Note: every value here is a machine-learned estimate of the named method's result; none was calculated or measured. Some random noise has been added.

ML-HSE06 | a substitutional B atom and a single Cr atom replacing Ge side by side in germanium | association energy (energy released on pairing, with all species neutral) | 0.06 eV
For the incremental binding energy (separate cluster and interstitial minus the combined complex, all neutral) of an interstitial vanadium atom bound to a vacant site bordered by four P in substitutional positions in silicon, ML-HSE06 yields 2.13 eV.
The ML-HSE06 prediction for the capture energy (drop in energy on adding one neutral interstitial to the neutral cluster) of interstitial Fe bound to a monovacancy with one B substituted in its first shell in Si (Fd-3m) is about 4.2 eV.
We consider a complex of the Al interstitial and Bi on a host lattice site at nearest-neighbour separation in Ge (remark: all defects neutral), for which the ML-HSE06 pair binding energy is 0.3 eV.
The short answer is that the ML-HSE06 pair dissociation energy (energy needed to split the neutral pair into isolated neutral defects) for the first-neighbour pair formed by an extra Li atom between lattice sites and an extra Zn atom between lattice sites in SiGe is 1.0 eV.
